Machine-learning estimates, not calculations

When a Be–Mo defect pair (Be<sub>Ga</sub>–Mo<sub>Ga</sub>) in monoclinic gallium(III) oxide is calculated with ML-DFT-HSE06 (remark: shallow levels aren't counted), the transition level above valence band (+1/0) is 2.48 eV.
We ran ML-predicted DFT-HSE06 on a Pd–Sc defect pair (Pd<sub>Si</sub>–Sc<sub>Si</sub>) in 4H-silicon carbide and found that its binding energy (positive if they attract) (Pd_Si(-1) + Sc_Si(-1) → Pd_Si–Sc_Si(-2)) is -0.34 eV.